# Predictions of a model fitted to DFT for possibly hypothetical materials (not first-principles results)

Crystal, Theory, Remark, Electron barrier height [eV]
PdBi2–SnSe monolayer interface, ML-r²SCAN+rVV10 with HSE06 band edges, this method failed a lab check, 0.60
PdTe2–ZrS2 monolayer interface, ML-r²SCAN+rVV10 with HSE06 band edges, this method failed a lab check, 0.30